Estimates for ideal, clean interfaces

Compound  Method  Remark  Work of separation [J/m^2]
ErMg(100) grown on MoN(101̄0)  ML-r2SCAN+rVV10  -  3.8
Im-3m K(111) on P63/mmc Tb(10-11)  ML-r2SCAN+rVV10  -  0.5
TiN(100) grown on LiTl(100)  ML-r2SCAN+rVV10  -  1.3
ScVO₄(110) grown on RbN₃(101)  ML-r2SCAN+rVV10  -  0.7
hexagonal CdS(0001)A grown on ThCu₂P₂(0001)  ML-r2SCAN+rVV10  -  0.9
TiSi(001) grown on TiSi₂(001) [Cmcm]  ML-r2SCAN+rVV10  -  2.8
PtSn(101̄1) grown on In(101)  ML-r2SCAN+rVV10  -  2.4
Zr₃AlN(021) grown on Pd₃B(010)  ML-r2SCAN+rVV10  -  4
FeNi₃(100) grown on LiTa₃O₈(110)  ML-r2SCAN+rVV10  this method failed a lab check: work of separation  1.5
CoSi(110) grown on Nb₅Si₃(110)  ML-r2SCAN+rVV10  -  3.7
B-terminated ScB₂(112̄1)/Re(0001) interface  ML-r2SCAN+rVV10  this method has passed no lab check, and failed one on pairs that react  4.8
Ti₄O₅(100) grown on AgBr(100)  ML-r2SCAN+rVV10  this method failed a lab check: work of separation  1.5
Si(110) grown on SrTiO₃(100)  ML-r2SCAN+rVV10  -  1.5
CoPt(100) grown on Pt(110)  ML-r2SCAN+rVV10  -  4.5
ZrTe₅(010) grown on GaAs(111)B  ML-r2SCAN+rVV10  this method failed a lab check: work of separation  0.4
SrTiO₃(110) grown on MgNb₂O₆(010)  ML-r2SCAN+rVV10  -  1.4
Fm-3m LaS(100) on Fd-3m C(100)  ML-r2SCAN+rVV10  this method failed a lab check: work of separation  3
Bi₂Se₃(0001) grown on SrBr₂(110)  ML-r2SCAN+rVV10  -  0.2
Nb₃Pt(110) grown on RbHoO₂(101̄4)  ML-r2SCAN+rVV10  this method failed a lab check: work of separation  1.8
GdScO₃(110) grown on hexagonal MoS₂(0001)  ML-r2SCAN+rVV10  -  0.5
LiCoO₂(0001) grown on Bi₂Te₂Se(0001)  ML-r2SCAN+rVV10  -  0.5
rock-salt NbN(100) grown on Te₄O₉(0001)  ML-r2SCAN+rVV10  this method failed a lab check: work of separation  1.6
Ta(110) grown on InGa₃N₄(010) [wurtzite (11-20)]  ML-r2SCAN+rVV10  this method failed a lab check: work of separation  3.5
I4/mcm W2B(211) on Im-3m Fe(100)  ML-r2SCAN+rVV10  -  4.8